Estimates for ideal, clean interfaces

compound  theory  remark  work of separation [J m⁻²]
tetragonal MoSi2(101)/orthorhombic LaAsTe(101)  ML-predicted r²SCAN+rVV10  this method failed a lab check: work of separation  1
hexagonal Ti(10-11)/tetragonal AgAlSe2(110)  ML-predicted r²SCAN+rVV10  this method failed a lab check: work of separation  2.6
Pm-3m FeNi3(100) on Fm-3m YP(100)  ML-predicted r²SCAN+rVV10  -  2.7
cubic Cu(111)/orthorhombic Ba2ZnAs2(010)  ML-predicted r²SCAN+rVV10  this method failed a lab check: work of separation  1.1
cubic Mo3Ge(100)/tetragonal Sr4As2O(001)  ML-predicted r²SCAN+rVV10  this method failed a lab check: work of separation  2.1
Ce(001)/polar orthorhombic hafnia-type ZrO2(100) interface  ML-predicted r²SCAN+rVV10  this method failed a lab check: a work of adhesion's change between two substrates  2.2
Al(111)/PbWO4(001) interface  ML-predicted r²SCAN+rVV10  this method failed a lab check: a work of adhesion's change between two substrates  1
cubic Pb(111)/tetragonal AgGaSe2(103)  ML-predicted r²SCAN+rVV10  this method failed a lab check: work of separation  0.7
P4/mmm MnPt(101) on P-3m1 Ge2As2Te5(0001)  ML-predicted r²SCAN+rVV10  this method failed a lab check: work of separation  1.3
Fm-3m Co2FeSi(110) on Fd-3m YPt2(110)  ML-predicted r²SCAN+rVV10  -  3.5
cubic Li3Sb(110)/cubic ZnS(110)  ML-predicted r²SCAN+rVV10  -  0.8
CuAu(101)/ε-TaN-type TaN(11−20) interface  ML-predicted r²SCAN+rVV10  this method has passed no lab check, and failed one on pairs that react  1.6
cubic ZrMo2(110)/orthorhombic Ru2Si(010)  ML-predicted r²SCAN+rVV10  -  4.9
hexagonal SrCuAs(11-20)/tetragonal AgGaTe2(101)  ML-predicted r²SCAN+rVV10  -  1
rhombohedral Ge4As2Te7(0001)/cubic BeS(110)  ML-predicted r²SCAN+rVV10  -  0.3
trigonal Co2AlSi2(0001)/trigonal Ti3O(0001)  ML-predicted r²SCAN+rVV10  -  4.4
rhombohedral PdCoO2(0001)/cubic K2SnCl6(100)  ML-predicted r²SCAN+rVV10  this method failed a lab check: work of separation  0.7
Pm-3m ScRh3(111) on P63/mmc BaNiO3(10-10)  ML-predicted r²SCAN+rVV10  this method failed a lab check: work of separation  1.7
Sc(0001)/TaSi2(0001) interface  ML-predicted r²SCAN+rVV10  this method has passed no lab check, and failed one on pairs that react  4
NiAl(110) on BeO(10−10) (wurtzite structure)  ML-predicted r²SCAN+rVV10  this method failed a lab check: a work of adhesion's change between two substrates  0.7
Cu(001)/InTaO4(010) interface  ML-predicted r²SCAN+rVV10  this method failed a lab check: a work of adhesion's change between two substrates  1.5
cubic LaMg3(111)/hexagonal AlTi4N3(0001)  ML-predicted r²SCAN+rVV10  -  2.6
tetragonal CuAl2(101)/TiO2(100) (P4_2/mnm)  ML-predicted r²SCAN+rVV10  this method failed a lab check: work of separation  1.3
P6/mmm YGa2(0001) on Cmcm CaAg(001)  ML-predicted r²SCAN+rVV10  -  1.8
cubic HoMg(100)/cubic K2S(110)  ML-predicted r²SCAN+rVV10  this method failed a lab check: work of separation  0.8
cubic YB12(111)/hexagonal CdBr2(0001) [4H polytype]  ML-predicted r²SCAN+rVV10  this method failed a lab check: work of separation  0.3
Pmn21 WTe2(001) on Pnma NiSi(011)  ML-predicted r²SCAN+rVV10  -  0.7
tetragonal Ti3Ge(101)/cubic HfRu(110)  ML-predicted r²SCAN+rVV10  -  3.7
Pm-3m ThTe(111) on Fd-3m MgAl2O4(111)  ML-predicted r²SCAN+rVV10  this method failed a lab check: work of separation  3.3
hexagonal HfB2(10-11)/orthorhombic NdGaO3(001)  ML-predicted r²SCAN+rVV10  this method failed a lab check: work of separation  2.4
AgMg(110)/B-terminated MgB2(0001) interface  ML-predicted r²SCAN+rVV10  this method has passed no lab check, and failed one on pairs that react  3.3
Pm-3m VIr3(100) on P-3m1 Sm2O2Se(01-11)  ML-predicted r²SCAN+rVV10  this method failed a lab check: work of separation  2.4